Estimates, from a fitted model

# ML-estimated Young modulus [GPa]; ML-estimated formation enthalpy [eV/atom]; ML-estimated volume per atom [Å³ per atom]
Fe₂Re intermetallic: 343 0.00 12.33
hafnium niobium boride (Hf₀.₃₃Nb₀.₆₇B₂): 545 -0.86 9.17
MnCoNi₂ intermetallic: 198 -0.14 11.65
Pt₈Ga₄₁ intermetallic: 119 -0.33 17.19
Y6TeO12: 205 -3.48 13.45
HoCd intermetallic: 78 -0.40 25.3
Ti0.29V0.71C: 477 -0.66 9.50
titanium vanadium carbide (Ti₀.₁₅V₀.₈₅C): 472 -0.60 9.40
Nb₆Fe₇ intermetallic (R-3m): 243 -0.11 14.14
lanthanum iridium carbide (La₂IrC₂): 109 -0.54 19.25
HfZr₄C₄N: 425 -1.28 12.81
Ti0.38W0.62C: 513 -0.49 10.28
cobalt telluride (CoTe): 113 -0.20 17.90
B₄Fe₂V: 406 -0.52 8.12
strontium lutetium niobium oxide (Sr₂LuNbO₆): 200 -3.41 13.74
K₂FeTeF₇: 39.5 -2.53 16.10
W₀.₉₃Mn₀.₀₇ intermetallic: 382 0.01 15.57
vanadium silicide (V₃Si₂): 292 -0.60 13.21
Zr5Al2.38Si0.62: 163 -0.59 20.0
Co₁.₇Mo₁₁.₃ intermetallic: 308 0.02 15.01
Ag₂Se₀.₉₈O₀.₀₂: 37.4 -0.13 20.0
strontium cobalt oxide (SrCoO): 110 -1.74 16.99
Hf₀.₉Cr₂.₁ intermetallic: 171 -0.07 14.79
GeAg₄S₄: 28.5 -0.25 21.0
B0.8O0.2: 412 -0.89 7.54
Ti₂CrH₁₇C₇: 33.8 -0.19 8.74
zirconium silver boride (Zr₆AgB₄): 237 -0.68 15.44
samarium barium aluminum oxide (Sm₂BaAl₂O₇): 239 -3.63 12.22
Be2VO4: 236 -2.80 8.98
As₀.₀₅Pt₀.₉₅: 149 0.03 15.19
CrSn₃ intermetallic: 82 -0.02 21.6
Y₅Cd₃ intermetallic (P6₃/mcm): 71 -0.33 28.1